Estimates for ideal, clean interfaces

titanium dioxide (110) (P42/mnm)/rhombohedral KSmS2(10-14) by surrogate r2SCAN+rVV10 → work of separation W_sep 0.7 J/m²
hexagonal tantalum diboride (0001)/cubic LaPt2(111) by surrogate r2SCAN+rVV10 → work of separation W_sep 3.7 J/m²
bcc tantalum(110)/hexagonal tantalum disulfide (0001) by surrogate r2SCAN+rVV10 → work of separation W_sep 3 J/m²
tetragonal niobium phosphide (101)/cubic copper(I) iodide (110) by surrogate r2SCAN+rVV10 (remark: this method failed a lab check: work of separation) → work of separation W_sep 1.4 J/m²
platinum(001) on zirconia(210) (polar orthorhombic hafnia structure) by surrogate r2SCAN+rVV10 (remark: this method failed a lab check: a work of adhesion's change between two substrates) → work of separation W_sep 1.7 J/m²
Pm-3m ZrRh3(100) on I-42d CuInSe2(101) by surrogate r2SCAN+rVV10 (remark: this method failed a lab check: work of separation) → work of separation W_sep 2.6 J/m²
CrB-type tantalum monoboride (001)/cubic calcium selenide (100) by surrogate r2SCAN+rVV10 (remark: this method failed a lab check: work of separation) → work of separation W_sep 1.6 J/m²
platinum(111) on magnesium silicon nitride (100) (β-NaFeO2 structure) by surrogate r2SCAN+rVV10 (remark: this method failed its lab check) → work of separation W_sep 2.5 J/m²
Cmcm TaB(001) on P6/mmm LaGa2(10-11) by surrogate r2SCAN+rVV10 → work of separation W_sep 2.8 J/m²
trigonal Ti3O(0001)/hexagonal BaAg5(0001) by surrogate r2SCAN+rVV10 → work of separation W_sep 3.1 J/m²
orthorhombic ZrPtGe(001)/rhombohedral SrNiF6(11-20) by surrogate r2SCAN+rVV10 (remark: this method failed a lab check: work of separation) → work of separation W_sep 3.5 J/m²
trigonal zirconium ditelluride (0001)/cubic scandium monoselenide (100) by surrogate r2SCAN+rVV10 → work of separation W_sep 0.6 J/m²
trigonal titanium ditelluride (0001)/hexagonal dihafnium sulfide (10-12) by surrogate r2SCAN+rVV10 → work of separation W_sep 1.9 J/m²
Pm-3m LaB6(111) on P-3m1 Ge2Sb2Te5(0001) by surrogate r2SCAN+rVV10 (remark: this method failed a lab check: work of separation) → work of separation W_sep 0.5 J/m²
Pm-3m YPt3(100) on Pm-3m SrTiO3(100) by surrogate r2SCAN+rVV10 (remark: this method failed a lab check: work of separation) → work of separation W_sep 2.8 J/m²
P-6m2 InSe(0001) on P42/nmc ZrO2(001) by surrogate r2SCAN+rVV10 → work of separation W_sep 0.3 J/m²
tetragonal Nb4O5(100)/cubic ZrRu(100) by surrogate r2SCAN+rVV10 → work of separation W_sep 4.4 J/m²
P-3m1 Li2CeP2(0001) on P-3m1 CaMg2N2(0001) by surrogate r2SCAN+rVV10 → work of separation W_sep 0.7 J/m²
β′-TaRu(110)/orthorhombic AlInN2(110) [wurtzite (10-10)] by surrogate r2SCAN+rVV10 (remark: this method failed a lab check: work of separation) → work of separation W_sep 3.1 J/m²
tetragonal Ba3TiS5(001)/cubic NbRuSb(100) by surrogate r2SCAN+rVV10 → work of separation W_sep 1.1 J/m²
tetragonal chromium dioxide (101)/fcc silver(110) by surrogate r2SCAN+rVV10 → work of separation W_sep 1.6 J/m²
cerium(001) on Y-terminated yttrium diboride (0001) (aluminium diboride structure) by surrogate r2SCAN+rVV10 (remark: this method has passed no lab check, and failed one on pairs that react) → work of separation W_sep 1.8 J/m²
P4/nmm LaOF(100) on Fd-3m ZnAl2S4(110) by surrogate r2SCAN+rVV10 → work of separation W_sep 1.1 J/m²
Fd-3m LuIr2(111) on P63/mmc Zr2N2S(0001) by surrogate r2SCAN+rVV10 (remark: this method failed a lab check: work of separation) → work of separation W_sep 2.4 J/m²
Fd-3m PrPt2(100) on Pnma Cr3C2(100) by surrogate r2SCAN+rVV10 → work of separation W_sep 3.9 J/m²
tetragonal VNi3(001)/chalcopyrite magnesium germanium phosphide (001) by surrogate r2SCAN+rVV10 (remark: this method failed a lab check: work of separation) → work of separation W_sep 3.5 J/m²
P63/m Ti3Se4(10-10) on F-43m TiCoSb(110) by surrogate r2SCAN+rVV10 (remark: this method failed a lab check: work of separation) → work of separation W_sep 1.5 J/m²
trigonal V6C5(0001)/fcc silver(111) by surrogate r2SCAN+rVV10 → work of separation W_sep 2.8 J/m²
cubic TaIr3(110)/β′-NbRu(110) by surrogate r2SCAN+rVV10 → work of separation W_sep 5.4 J/m²
orthorhombic palladium monogermanide (011)/rhombohedral potassium bromate (11-20) by surrogate r2SCAN+rVV10 (remark: this method failed a lab check: work of separation) → work of separation W_sep 1.1 J/m²
cubic YPd3(111)/cubic trivanadium silicide (111) by surrogate r2SCAN+rVV10 → work of separation W_sep 3.3 J/m²
P4/nmm CuMnAs(100) on I4/mmm NbGa3(001) by surrogate r2SCAN+rVV10 → work of separation W_sep 2.6 J/m²